Approximate values from a learned model for known or invented materials

Q: What does ML-HSE06 + SOC give for the junction between In₀.₁₈₇₅Al₀.₁₂₅Ga₀.₆₈₇₅As₀.₈₁₂₅P₀.₁₈₇₅ and In₀.₃₁₂₅Al₀.₁₂₅Ga₀.₅₆₂₅As₀.₉₃₇₅P₀.₀₆₂₅, coherently strained to (001)-oriented GaAs (remark: this method failed a lab check)?
A: The conduction band offset E_c(second layer) − E_c(first layer) is -0.1 eV.

Task: estimate the ML-r²SCAN result for a neutral Mn vacancy in Mn2Au2Te (P21/m) (Mn-rich).
Answer: defect formation energy 0.7 eV

Task: estimate the ML-r²SCAN result for amorphous Sr48Sn28Al16Ga8 oxide (remark: a learned potential made the glass).
Answer: static dielectric constant 12

Q: What does ML-r2SCAN+rVV10 give for amorphous Ba59Ta41 oxide (remark: a learned potential made the glass)?
A: The mass density ρ_m is 6.4 g/cc.

Q: What does ML-r2SCAN+D3 give for melt-quenched amorphous S-Se-As-Si (35 at.% Se, 24 at.% As and 5 at.% Si, balance S) (remark: a learned potential made the glass)?
A: The formation energy is -0.1 eV per atom.

Q: What does ML-r²SCAN give for crystalline RuTc on a-ZrO₂, with 4.5 interfacial O atoms per nm² (remark: a learned potential made the glass)?
A: The unrelaxed work of separation is 2.2 J/m^2.

Q: What does an ML model of a dielectric-dependent hybrid + SOC give for AgTa0.25Nb0.75O3/SrSnO3 on KTaO3(001) (remark: this method failed a lab check)?
A: The conduction band offset E_c(second layer) − E_c(first layer) is 0.8 eV.

Q: What does ML-HSE06 + SOC give for the junction between In₀.₂₅Ga₀.₇₅As₀.₆₈₇₅Sb₀.₃₁₂₅ and Cd₀.₉₃₇₅Mg₀.₀₆₂₅S₀.₈₇₅Te₀.₁₂₅, coherently strained to (001)-oriented InP (remark: this method failed a lab check)?
A: The valence band offset E_v(first layer) − E_v(second layer) is 1.3 eV.

Task: estimate the ML-r2SCAN+rVV10 with HSE06 band edges result for a Sr(111) coating on LaOCl(001).
Answer: Schottky barrier to the conduction band 0.5 eV

Q: What does ML-r²SCAN give for monoclinic B₂₂P₄S₃ (C2/m)?
A: The electron effective mass m* is 0.7 m_e.

Task: estimate the ML-r2SCAN+U and HSE06 result for BaFe3(CO3)4 (R3).
Answer: total (electronic + ionic) dielectric constant 10

Q: What does ML-r²SCAN give for the (102) surface of CaZrCu4 (Immm)?
A: The work function is 3.4 eV.

Task: estimate the ML-r2SCAN+U result for Mg4V2O9 (Imma).
Answer: effective mass of holes 4 m_e

Q: What does ML-r2SCAN+rVV10 give for amorphous Al48Mg33Hf19 oxide (remark: a learned potential made the glass)?
A: The mass density ρ_m is 4.7 g/cc.

Task: estimate the ML-r2SCAN+rVV10 result for amorphous Si48Al33Ca19 oxide (remark: a learned potential made the glass).
Answer: formation energy -3.1 eV per atom

Task: estimate the ML-r²SCAN result for the V_Ca⁰ defect in orthorhombic calcium tantalum oxide CaTaO₄ (Pnc2) (Ca-rich).
Answer: defect formation energy 10.3 eV

Task: estimate the ML-HSE06 + SOC result for GaAs0.375P0.625/Hg0.5625Zn0.4375Te on InP(001) (remark: this method failed a lab check).
Answer: valence band offset E_v(first layer) − E_v(second layer) -0.5 eV

Task: estimate the ML-r²SCAN result for diamond(110) with a NiSb overlayer.
Answer: specific interface energy γ_i 4.3 J/m^2

Task: estimate the ML-r²SCAN result for orthorhombic nickel zinc nitride Ni₈Zn₂N₃ (Cmmm).
Answer: shear modulus G 70 GPa

Q: What does an ML model of the study of a defect (r2SCAN, against HSE06's band edges, with one trapped carrier's self-interaction removed) give for Cu on Ga's site in GaAl3P4 (P-43m) (remark: further charges may be stable)?
A: The mid-gap defect formation energy in the most favourable chemical-potential limit is 1.5 eV.

Q: What does ML-RPBE give for the tetragonal Mo₂SiB₂ (100) surface (I-4m2)?
A: The *CO adsorption energy ΔE from RPBE is -1.4 eV.

Q: What does ML-r²SCAN give for a-W-Fe-Ga (19 at.% Fe and 18 at.% Ga, balance W) (remark: a learned potential made the glass; the modulus is about 15% above a fully relaxed glass's)?
A: The elastic modulus (E) is 182 GPa.

Q: What does ML-r²SCAN give for Ga₃Pb on a-Al₂O₃ (remark: a learned potential made the glass; this method failed a lab check)?
A: The metal gate effective work function is 4.0 eV.

Task: estimate the ML-r2SCAN with HSE06 band edges result for Si(110) with a Ti₃AlC₂ overlayer, with interfacial N (remark: this method failed a lab check).
Answer: Schottky barrier to the conduction band 0.4 eV